Approximate values from a learned model for materials that may not exist (not first-principles results):

TaCuO4 (tantalum copper oxide) (C2/m) | ML-r2SCAN+U | vibrational Helmholtz energy A_vib at 1000 K: -206 meV/atom
Dy2FeGe2 (dysprosium iron germanide) (I4/mmm) | ML-r2SCAN | electronic density of states at the Fermi level N(E_F): 0.395 per eV per atom
MgRu3 (Pmmn) | ML-r2SCAN | ρλ along the worst axis: 32.7 ×10⁻¹⁶ Ω m²
hexagonal LiPd (10-11)/hexagonal Ru (10-11) interface | ML-r2SCAN+rVV10 | minimum interfacial distance: 2.49 angstrom
Co3ZnN (cobalt zinc nitride) (P21/c) | ML-r2SCAN | solar-weighted absorptance of an optically thick sample: 46.6 %
Ni5Zn2GaCu2 (P4/mbm) | ML-r2SCAN | intensity reflection coefficient at 633 nm: 62.3 %
Al3SiS4F11 (P-1) | ML-r2SCAN+rVV10 | κ_ph,min: 1.10 W/mK
MnGaIO6 (P-31c) | ML-r2SCAN | elastic constant C11: 272 GPa
intermetallic SrPd4Rh (P-6m2) | ML-r2SCAN | ε_1 at 633 nm: -8.8
KInGa2Cl8 (potassium indium gallium chloride) (P-3m1) | ML-r2SCAN+rVV10 shifted to the HSE06 gap | birefringence Δn at 589 nm: 0.031
CsRbGe2Bi2 (P3m1) | ML-r2SCAN+SOC | spin-splitting strength α in the conduction band: 0.9656 eV Å
AlWO4 (aluminum tungsten oxide) (Cmmm) | ML-r2SCAN+rVV10 | estimated E_g (direct): 1.32 eV